Surrogate-model predictions

Y3Al5O12, Sn(i)(+4), garnet
functional: ML-HSE06
kinetic barrier to long-range diffusion: 1.67 eV

Al2O3, Na_Al–V_Al complex [-5], corundum
functional: ML-estimated r2SCAN
hopping barrier for long-range diffusion: 2.4 eV

NiSi, P_Ni–V_Ni pair, orthorhombic
functional: estimated r2SCAN
migration barrier: 2.07 eV

TiO2 (space group P42/mnm), diffusing Zr interstitials in charge state +2, rutile
functional: ML-predicted r2SCAN
migration barrier: 1.71 eV

WS2 (space group P6_3/mmc), vanadium hopping between interstitial positions, bulk 2H, charge state +2
functional: ML-DFT-r2SCAN
migration barrier: 1.46 eV

Cu2O (space group Pn-3m), C(i) with charge -2, cuprite
functional: surrogate r2SCAN
migration barrier: 0.93 eV

rhombohedral LiTaO3, Pt on interstitial sites in the 0 charge state
functional: ML-estimated r2SCAN
diffusion barrier: 1.3 eV

tetragonal SrTiO3, Te on the O site paired with a O vacancy [+2]
functional: estimated HSE06
migration barrier: 2.22 eV

AlN (space group P63mc), Ni migration by the interstitial mechanism, wurtzite, charge +1
functional: estimated r2SCAN
kinetic barrier to long-range diffusion: 1.08 eV

SiC (space group F-43m), Mg_Si–V_Si pair, q = -1, 3C
functional: surrogate r2SCAN
migration barrier: 4.23 eV